hexagonal PtSn (10-11) deposited on tetragonal AlInAs₂ (001) [zincblende (100)] by ML-r2SCAN+rVV10 (remark: this method failed a lab check) -> W_sep 1.62 J/m^2
Pmc21 ScAlN2(100) [wurtzite (11-20)] on Fm-3m Th(111) by ML-r2SCAN+rVV10 (remark: this method failed a lab check) -> W_sep 2.25 J/m^2
Fm-3m CeO2(111) on I-42d CuInS2(101) by ML-r2SCAN+rVV10 (remark: this method failed a lab check) -> W_sep 0.72 J/m^2
cubic HoTe (100) deposited on tetragonal MgF₂ (110) by ML-r2SCAN+rVV10 (remark: this method failed a lab check) -> W_sep 0.47 J/m^2
hexagonal Ti₃Se₄ (10-10) deposited on cubic TiC (100), fit 2 by ML-r2SCAN+rVV10 (remark: this method failed a lab check) -> W_sep 1.52 J/m^2
R-3c AlF3(0001) on Pnna BiTaO4(010) by ML-r2SCAN+rVV10 (remark: this method failed a lab check) -> W_sep 0.31 J/m^2
fcc Cu (111) deposited on rhombohedral ZrCl₂ (0001) by ML-r2SCAN+rVV10 (remark: this method failed a lab check) -> W_sep 0.43 J/m^2
L12 ThRh₃ (100) deposited on rhombohedral MoS₂ (0001) by ML-r2SCAN+rVV10 (remark: this method failed a lab check) -> W_sep 1.95 J/m^2